Values estimated by a neural network:

Task: estimate the ML-r2SCAN, with HSE06's ε∞ result for Au₃CO₆ (#148).
Answer: static permittivity 10.9

Q: What does ML-DFT (r2SCAN) give for the Sm₂Te₂S(210) surface (#62) (from the bulk band edges) (remark: 4f levels left out)?
A: The ionization energy is 5.02 eV.

Q: What does ML-r2SCAN+rVV10 with HSE06 band edges give for Sb(0001) on top of YF₃(010) (β-YF3 structure)?
A: The electron barrier is 3.97 eV.

Task: estimate the ML-r2SCAN+U result for Rb₂CeMnO₄ (#10).
Answer: bulk modulus 79 GPa

Task: estimate the ML-DFT (r2SCAN) result for Al₃GaPt₄ (#221).
Answer: shear modulus 40.3 GPa

Task: estimate the ML-hybrid DFT (HSE06) result for K on Be's site in ZnBeTe2 (Pmn21) (remark: further charges may be stable).
Answer: transition level above valence band (0/-1) 0.08 eV

Q: What does ML-DFT (r2SCAN) give for the Hf₂Ni/diamond(001) contact?
A: The interface energy is 2.76 J/m².

Task: estimate the ML-r2SCAN with HSE06 band edges result for the HfC/AlGaN₂(000-1) contact (remark: this method failed a lab check).
Answer: electron barrier 1.52 eV

Task: estimate the ML-r2SCAN with hybrid band edges result for Pr₀.₇Ga₀.₃O₁.₅ deposited on 4H-SiC (remark: a learned potential made the glass; this method failed a lab check; 4f levels left out).
Answer: electron barrier -0.02 eV

Task: estimate the ML-r2SCAN+D3 result for amorphous silicon-arsenic-tellurium-selenium (18 at.% Si, 14 at.% As, 41 at.% Te and 27 at.% Se) (remark: a learned potential made the glass).
Answer: predicted gap without tail states 1.39 eV

Task: estimate the ML-r2SCAN+U result for Cu and Pd on each other's sites in CuPdO2 (Pm-3) (charge: 0).
Answer: energy to exchange two nearby atoms 0.89 eV

Task: estimate the ML-r2SCAN with hybrid band edges result for amorphous Ba0.6Si0.4O1.2N0.13 on GaN (remark: a learned potential made the glass; this method failed a lab check).
Answer: electron barrier 1.79 eV

Task: estimate the ML-DFT (r2SCAN) result for Au3Ba on amorphous Al2O3 with 2 O/nm² between them (remark: a learned potential made the glass; this method failed a lab check).
Answer: effective work function 3.97 eV

Q: What does an ML model of the study of adsorption in HSE06 (starting from r2SCAN's structures) give for the (20-23) surface of MnCoSn (P63/mmc)?
A: The adsorption energy of H by HSE06 is -0.60 eV.

Q: What does ML-DFT (r2SCAN) give for CdHf(BO₃)₂ (#148) (remark: without LO-TO splitting)?
A: The top optical phonon is 1240 cm-1.

Q: What does ML-r2SCAN with HSE06 band edges give for a barium antisite on the scandium site (Ba_Sc) in BaSc₂(SeO₃)₄ (#93) (at the allowed chemical potentials that minimize its formation energy) (remark: further charges may be stable)?
A: The formation energy with Fermi level in mid gap is 1.34 eV.

Task: estimate the ML-r2SCAN+rVV10 result for a film of AlPO₄(10-10) [P3₁21] on BaTiO₃(100) [P4mm] (remark: this method failed a lab check).
Answer: work of separation 0.83 J/m²

Task: estimate the ML-DFT (r2SCAN) result for Sb4TeS5 (Pmn21).
Answer: predicted band gap 1.17 eV

Q: What does ML-hybrid DFT (HSE06) give for amorphous Sb77Ti13Y10 oxide (remark: a learned potential made the glass)?
A: The predicted gap with tail states is 3.68 eV.

Task: estimate the ML-DFT (r2SCAN) result for Na4Tl4Ga2CuF24 (P-1).
Answer: mean electron mass 0.77 m_e

Task: estimate the ML-r2SCAN+rVV10 with HSE06 band edges result for Ta(110) on top of Ti-ended PbTiO₃(100) (tetragonal perovskite structure).
Answer: electron barrier 0.29 eV

Task: estimate the ML-hybrid DFT (HSE06) result for the La₅Sc₅Mo₅S₁₂O₁₈(11-20) surface (#173) (from the bulk band edges).
Answer: ionization energy 6.12 eV

Task: estimate the ML-rev-vdW-DF2 result for Si₂BiAs (#122).
Answer: predicted band gap 0.00 eV

Task: estimate the ML-DFT (r2SCAN) result for amorphous Si₃₀.₉Ta₃.₂Sc₁.₁O₅₁.₉N₁₃ (remark: a learned potential made the glass).
Answer: formation energy -2.48 eV/atom